# ML estimates for known or invented materials (not first-principles results)

cubic CoAl(110)/monoclinic Ga2O3(100) junction
functional: ML-r2SCAN+rVV10
shortest distance across: 1.90 Å

tetragonal Mo2N(001)/orthorhombic SrH2(001) junction
functional: ML-r2SCAN+rVV10
shortest distance across: 1.90 Å

cubic SrPd2(110)/fcc Cu(111) junction, coincidence cell 4
functional: ML-r2SCAN+rVV10
shortest distance across: 2.44 Å

hexagonal SrIn2P2(0001)/tetragonal Mo5Si3(101) junction
functional: ML-r2SCAN+rVV10
shortest distance across: 2.60 Å